Predictions of a model fitted to DFT for materials that may not exist.

We ran ML-r2SCAN on melt-quenched amorphous Ta0.64Zr0.16Hf0.1Si0.1O2.32 (remark: a learned potential made the glass) and found that its DC dielectric constant is 16.8.

We ran ML-r2SCAN on melt-quenched amorphous In0.52Zn0.28Sn0.11Ta0.09O1.5 (remark: a learned potential made the glass) and found that its DC dielectric constant is 16.5.